Machine-learning estimates, not calculations

Ru(0001) on PdCu$_{3}$(100) by ML-predicted r2SCAN+rVV10 => interface separation energy 3.97 J m-2
PbTe(110) on Ca$_{4}$Bi$_{2}$O(001) by ML-predicted r2SCAN+rVV10 => interface separation energy 0.49 J m-2
Hf$_{3}$Al$_{3}$C$_{5}$(0001) on CoPt(100) by ML-predicted r2SCAN+rVV10 => interface separation energy 3.37 J m-2
Pnma Ni2Si(100) on Im-3m Mo(110) by ML-predicted r2SCAN+rVV10 => interface separation energy 4.58 J m-2
CeO$_{2}$(110) on Rb$_{2}$Se(111) by ML-predicted r2SCAN+rVV10 => interface separation energy 0.47 J m-2
TaSi$_{2}$(0001) on HfTe$_{3}$(001) by ML-predicted r2SCAN+rVV10 => interface separation energy 1.38 J m-2
P63/mmc MnBi(10-10) on P-4m2 AlInAs2(112) [zincblende (110)] by ML-predicted r2SCAN+rVV10 (remark: this method failed a lab check: work of separation) => interface separation energy 1.1 J m-2
Ir$_{2}$Si(010) on YScO$_{3}$(100) by ML-predicted r2SCAN+rVV10 (remark: this method failed a lab check: work of separation) => interface separation energy 1.84 J m-2
Ti$_{3}$AlN(111) on NiB(110) by ML-predicted r2SCAN+rVV10 => interface separation energy 4.44 J m-2
CoSi(100) on hexagonal BN(0001) by ML-predicted r2SCAN+rVV10 (remark: this method failed a lab check: work of separation) => interface separation energy 0.43 J m-2
NiTe$_{2}$(0001) on BiI$_{3}$(0001) by ML-predicted r2SCAN+rVV10 (remark: this method failed a lab check: work of separation) => interface separation energy 0.25 J m-2
MgAg(100) on Nb$_{3}$Te$_{4}$(10-10) by ML-predicted r2SCAN+rVV10 => interface separation energy 1.09 J m-2
Fm-3m TbTe(100) on P4/mbm Nb3Si2(100) by ML-predicted r2SCAN+rVV10 => interface separation energy 1.77 J m-2
Hf$_{2}$Si(101) on Ta$_{2}$Te$_{3}$(20-1) by ML-predicted r2SCAN+rVV10 => interface separation energy 1.36 J m-2
AgMg(110)/tugarinovite-structured WO$_{2}$(100) by ML-predicted r2SCAN+rVV10 (remark: this method has passed no lab check, and failed one on pairs that react) => work of interfacial separation per unit area 1.63 J m-2
NdScO$_{3}$(001) on Bi$_{2}$Al$_{4}$O$_{9}$(100) by ML-predicted r2SCAN+rVV10 => interface separation energy 0.74 J m-2
Pm-3m ZrRu(100) on P42/mnm Bi2MgO6(110) by ML-predicted r2SCAN+rVV10 (remark: this method failed a lab check: work of separation) => interface separation energy 8.95 J m-2
P63/mmc Hf(0001) on P63/mmc LaSeF(10-12) by ML-predicted r2SCAN+rVV10 (remark: this method failed a lab check: work of separation) => interface separation energy 1.92 J m-2
Fd-3m HfMo2(100) on Cmce CoGe2(201) by ML-predicted r2SCAN+rVV10 => interface separation energy 4 J m-2
CdZnTe$_{2}$(001) [zincblende (100)] on AlSb(110) by ML-predicted r2SCAN+rVV10 => interface separation energy 0.5 J m-2
Cmcm LaRh(010) on Pm-3m HoRh(110) by ML-predicted r2SCAN+rVV10 => interface separation energy 1.84 J m-2
Zr$_{2}$Si(211) on Ni$_{2}$Ge(001) by ML-predicted r2SCAN+rVV10 => interface separation energy 4.05 J m-2
V$_{2}$GaC(0001) on NdPt$_{2}$(110) by ML-predicted r2SCAN+rVV10 => interface separation energy 4.07 J m-2
P63/mmc Tc(0001) on I41/a CaZnF4(112) by ML-predicted r2SCAN+rVV10 (remark: this method failed a lab check: work of separation) => interface separation energy 1.04 J m-2
AgIn$_{5}$Se$_{8}$(001) on YCuO$_{2}$(11-22) by ML-predicted r2SCAN+rVV10 => interface separation energy 0.83 J m-2
VIr$_{3}$(100) on TiAlN$_{2}$(001) [rock salt (100)] by ML-predicted r2SCAN+rVV10 => interface separation energy 3.7 J m-2
TiSi$_{2}$(001) [Cmcm] on TaP(001) by ML-predicted r2SCAN+rVV10 => interface separation energy 4.23 J m-2
Pm-3m PaIr3(110) on P63/mmc Hf2S(10-10) by ML-predicted r2SCAN+rVV10 => interface separation energy 3.96 J m-2
YPt$_{3}$(110) on PrPt$_{2}$(110) by ML-predicted r2SCAN+rVV10 => interface separation energy 4.21 J m-2
Ru$_{7}$B$_{3}$(0001) on CaCd$_{2}$As$_{2}$(0001) by ML-predicted r2SCAN+rVV10 (remark: this method failed a lab check: work of separation) => interface separation energy 2.63 J m-2
ScSb(100) on PtSb(10-10) by ML-predicted r2SCAN+rVV10 => interface separation energy 0.73 J m-2
Ac(100) on Ni$_{3}$P(110) by ML-predicted r2SCAN+rVV10 => interface separation energy 2.72 J m-2